Estimated by a model fitted to DFT

Compound; Symmetry; System; Functional; Result
β-Ga2O3; C2/m; Ca on Ga's site next to interstitial Co; surrogate DFT-HSE06; binding energy of the complex (Ca(Ga)^{0} + Co(i)^{2+} → (Ca(Ga)–Co(i))^{2+}, > 0 is attractive) 0.56 eV
monoclinic ZrHfO4; Pc; complex of Ag on the Zr site and C on the Zr site, compositionally ordered alloy; ML-DFT-HSE06; binding energy of the complex (neutral pair from neutral constituents, > 0 is attractive) 1.44 eV
bixbyite In2O3; Ia-3; complex of Be on the In site and Nb on the In site; surrogate DFT-HSE06; binding energy of the complex (neutral pair from neutral constituents, > 0 is attractive) 2.49 eV
monoclinic HfO2; -; complex of Fe at an interstitial site and H at an interstitial site; ML-predicted DFT-HSE06; binding energy of the complex (Fe(i)^{0} + H(i)^{-} → (Fe(i)–H(i))^{-}, > 0 is attractive) 0.32 eV
alpha-quartz SiO2; P3221; complex of Be on the Si site and vanadium at an interstitial site; ML-predicted DFT-HSE06; binding energy of the complex (Be(Si)^{0} + vanadium(i)^{2+} → (Be(Si)–vanadium(i))^{2+}, > 0 is attractive) 2.89 eV
CuAu-I ordered GaInAs2; -; complex of Cd on the In site and Te on the As site, compositionally ordered alloy; estimated DFT-HSE06; binding energy of the complex (EF at midgap, > 0 is attractive) 0.4 eV
m-ZrO2; -; complex of As on the O site and B on the Zr site; surrogate DFT-HSE06; binding energy of the complex (As(O)^{3+} + B(Zr)^{-} → (As(O)–B(Zr))^{2+}, > 0 is attractive) 3.9 eV
MgO; -; complex of Zn on the Mg site and Zr on the Mg site; ML-DFT-HSE06; binding energy of the complex (Zn(Mg)^{0} + Zr(Mg)^{0} → (Zn(Mg)–Zr(Mg))^{0}, > 0 is attractive) 0.37 eV
wurtzite BeO; -; complex of N on the O site and Sc on the Be site; surrogate DFT-HSE06; binding energy of the complex (EF at midgap, > 0 is attractive) 1.36 eV
alpha-Al2O3; R-3c; complex of As on the O site and Li at an interstitial site; ML-predicted DFT-HSE06; binding energy of the complex (neutral pair from neutral constituents, > 0 is attractive) 5.23 eV
rhombohedral AlLaO3; R-3c; complex of Ga on the Al site and Cl at an interstitial site; estimated DFT-HSE06; binding energy of the complex (neutral pair from neutral constituents, > 0 is attractive) 0.15 eV
β-Si3N4; P63/m; complex of Y on the Si site and a N self-interstitial; ML-estimated DFT-HSE06; binding energy of the complex (neutral pair from neutral constituents, > 0 is attractive) 2.2 eV
3C-SiC; -; complex of Bi on the C site and P on the Si site; ML-DFT-HSE06; binding energy of the complex (neutral pair from neutral constituents, > 0 is attractive) 0.8 eV
rutile SnO2; -; complex of Re on the Sn site and Si on the Sn site; estimated DFT-HSE06; binding energy of the complex (Re(Sn)^{3+} + Si(Sn)^{0} → (Re(Sn)–Si(Sn))^{3+}, > 0 is attractive) 0.48 eV
monoclinic ZnGaInO4; P2/m; complex of Al on the Ga site and B on the Ga site, compositionally ordered alloy; surrogate DFT-HSE06; binding energy of the complex (EF at the CBM, > 0 is attractive) 0.03 eV
wurtzite AlN; P63mc; interstitial H next to interstitial Mn; ML-predicted DFT-HSE06; binding energy of the complex (H(i)^{+} + Mn(i)^{2+} → (H(i)–Mn(i))^{3+}, > 0 is attractive) -0.8 eV